Machine-learning estimates for materials that may not exist.

When tantalum aluminum oxynitride glass (Al/(Ta+Al) = 0.44, N/(N+O) = 0.1) is calculated with ML-r2SCAN+rVV10 (remark: a learned potential made the glass), the E-modulus is 121 GPa. We ran ML-HSE06 hybrid DFT on Ta9Nb4O10 (P4/mmm) and found that its predicted energy band gap is 0.00 eV. When Ru with Hg in solid solution (750 K) is calculated with ML-r2SCAN meta-GGA, the grain boundary segregation free energy is -0.88 eV. When Pu3AlGaFe6Pd (P-3m1) is calculated with ML-r2SCAN meta-GGA, the ωp is 1.92 eV. We ran ML-r2SCAN+rVV10 on Nb2C (01−12) with an In (101) overlayer (remark: this method failed a lab check) and found that its work of separation is 2.72 J/m². We ran ML-r2SCAN meta-GGA on Rb3La5Ag2Pb4 (P-1) and found that its predicted energy band gap is 0.00 eV. We ran ML-r2SCAN with HSE06's shift on aluminum lanthanum boron oxynitride glass (La/(Al+La+B) = 0.12, B/(Al+La+B) = 0.03, N/(N+O) = 0.3) (remark: a learned potential made the glass; this method failed a lab check) and found that its predicted optical band gap (Tauc) is 4.84 eV. We ran ML-r2SCAN meta-GGA on Mg in an hcp Co matrix (T = 400 K) and found that its grain boundary segregation free energy is -0.49 eV. When CdSe/Cd0.1875Mg0.8125S0.25Se0.75 on Zn0.125Cd0.875Se(001) is calculated with ML-HSE06 + SOC (remark: this method failed a lab check), the valence band offset of the first layer with respect to the second layer is 0.64 eV. We ran ML-r2SCAN with HSE06's shift on Si0.61Al0.3B0.09O1.805 glass (remark: a learned potential made the glass; this method failed a lab check) and found that its predicted optical band gap (Tauc) is 6.77 eV. We ran ML-r2SCAN+D4 on Al3InCoRh3O12 (Cmm2) (temperature: 300) and found that its isotropic average of the lattice thermal conductivity tensor at room temperature without isotopic disorder (phonon Boltzmann equation, r2SCAN meta-GGA) is 24.3 W/(m K). We ran ML-r2SCAN+U+rVV10 on ThSc7Bi7Te23 (Pc) and found that its K0 is 32.5 GPa.